Predictions of a model fitted to DFT (not simulated directly).

ML-r²SCAN+D3 gives glassy Te$_{68}$Ge$_{19}$Sb$_{13}$ (remark: a learned potential made the glass) a predicted gap without tail states of 0.9 eV.